ML-r2SCAN predicts that a-Ni77Ta17W6 (remark: a learned potential made the glass) has a volumetric mass density of 12.0 g/cm^3.

ML-r2SCAN+rVV10 predicts that melt-quenched amorphous Te48Se36Sn16 (remark: a learned potential made the glass) has a volumetric mass density of 5.4 g/cm^3.

ML-r2SCAN+rVV10 predicts that melt-quenched amorphous Ge40Se26Te21Si13 (remark: a learned potential made the glass) has a volumetric mass density of 4.7 g/cm^3.

ML-r2SCAN+rVV10 predicts that melt-quenched amorphous Al0.75Hf0.25O1.35N0.18 (remark: a learned potential made the glass) has a volumetric mass density of 5.2 g/cm^3.

ML-r2SCAN+rVV10 gives amorphous P65Zn19W16 oxide (remark: a learned potential made the glass) a volumetric mass density of 3.6 g/cm^3.

ML-r2SCAN gives a-Zr84Ta12Fe4 (remark: a learned potential made the glass) a volumetric mass density of 7.6 g/cm^3.

ML-r2SCAN+rVV10 gives melt-quenched amorphous ZrO2–TiO2–HfO2–Y2O3 (40.8 mol% ZrO2, 38.7 mol% TiO2, 15.7 mol% HfO2, 4.7 mol% Y2O3) (remark: a learned potential made the glass) a volumetric mass density of 5.6 g/cm^3.

ML-r2SCAN+rVV10 gives melt-quenched amorphous P2O5–Ta2O5–Lu2O3–TiO2 (37.3 mol% P2O5, 28.2 mol% Ta2O5, 16.4 mol% Lu2O3, 18.2 mol% TiO2) (remark: a learned potential made the glass) a volumetric mass density of 5.3 g/cm^3.

ML-r2SCAN predicts that a-Fe74P15Si6Cu5 (remark: a learned potential made the glass) has a volumetric mass density of 7.1 g/cm^3.

ML-r2SCAN+rVV10 gives amorphous Sb67Ga28Sn5 oxide (remark: a learned potential made the glass) a volumetric mass density of 5.8 g/cm^3.

ML-r2SCAN predicts that melt-quenched amorphous W76Y12N12 (remark: a learned potential made the glass) has a volumetric mass density of 14.9 g/cm^3.

ML-r2SCAN+rVV10 predicts that melt-quenched amorphous ZrO2–La2O3–TiO2 (68.6 mol% ZrO2, 16.3 mol% La2O3, 15.1 mol% TiO2) (remark: a learned potential made the glass) has a volumetric mass density of 5.6 g/cm^3.

ML-r2SCAN+rVV10 predicts that amorphous Ge65Sn29Ni6 oxide (remark: a learned potential made the glass) has a volumetric mass density of 4.7 g/cm^3.

ML-r2SCAN+rVV10 gives melt-quenched amorphous SiO2–La2O3–ZrO2 (53.3 mol% SiO2, 18.3 mol% La2O3, 28.4 mol% ZrO2) (remark: a learned potential made the glass) a volumetric mass density of 4.5 g/cm^3.

ML-r2SCAN+rVV10 gives melt-quenched amorphous S73Se14Ge13 (remark: a learned potential made the glass) a volumetric mass density of 2.6 g/cm^3.

ML-r2SCAN+rVV10 predicts that melt-quenched amorphous In2O3-ZnO-Ga2O3 (19.8 mol% ZnO and 9 mol% Ga2O3, balance In2O3) (remark: a learned potential made the glass) has a volumetric mass density of 6.7 g/cm^3.

ML-r2SCAN+rVV10 gives melt-quenched amorphous In2O3-ZnO-Ga2O3 (40 mol% ZnO and 4.8 mol% Ga2O3, balance In2O3) (remark: a learned potential made the glass) a volumetric mass density of 6.6 g/cm^3.

ML-r2SCAN+rVV10 predicts that amorphous La70Al24Ge6 oxide (remark: a learned potential made the glass) has a volumetric mass density of 5.6 g/cm^3.

ML-r2SCAN gives a-Ti76B24 (remark: a learned potential made the glass) a volumetric mass density of 4.5 g/cm^3.

ML-r2SCAN predicts that melt-quenched amorphous Mo41B31Si28 (remark: a learned potential made the glass) has a volumetric mass density of 6.9 g/cm^3.

ML-r2SCAN gives a-Zr76B17Ge7 (remark: a learned potential made the glass) a volumetric mass density of 6.3 g/cm^3.

ML-r2SCAN+rVV10 predicts that amorphous Sn40As17Sb4Te39 (remark: a learned potential made the glass) has a volumetric mass density of 5.9 g/cm^3.

ML-r2SCAN gives a-Fe73Ta18Si9 (remark: a learned potential made the glass) a volumetric mass density of 9.8 g/cm^3.

ML-r2SCAN+rVV10 predicts that melt-quenched amorphous Al0.73Si0.16B0.11O0.63N0.63 (remark: a learned potential made the glass) has a volumetric mass density of 3.0 g/cm^3.

ML-r2SCAN+rVV10 predicts that amorphous Ge26In36Se26S12 (remark: a learned potential made the glass) has a volumetric mass density of 5.4 g/cm^3.

ML-r2SCAN+rVV10 gives amorphous Hf43Si36Zn21 oxide (remark: a learned potential made the glass) a volumetric mass density of 6.1 g/cm^3.

ML-r2SCAN+rVV10 predicts that amorphous Al52Lu31Si17 oxynitride with 55% N (remark: a learned potential made the glass) has a volumetric mass density of 5.4 g/cm^3.

ML-r2SCAN gives a-W66Na15Ba12Zr7 (remark: a learned potential made the glass) a volumetric mass density of 10.7 g/cm^3.

ML-r2SCAN predicts that a-W43Fe35B22 (remark: a learned potential made the glass) has a volumetric mass density of 13.7 g/cm^3.

ML-r2SCAN+rVV10 gives melt-quenched amorphous Se56Te30B14 (remark: a learned potential made the glass) a volumetric mass density of 4.6 g/cm^3.

ML-r2SCAN gives a-Zr53B28Mg10Ta9 (remark: a learned potential made the glass) a volumetric mass density of 6.5 g/cm^3.

ML-r2SCAN+rVV10 gives melt-quenched amorphous Te30S28Ge21Se21 (remark: a learned potential made the glass) a volumetric mass density of 4.2 g/cm^3.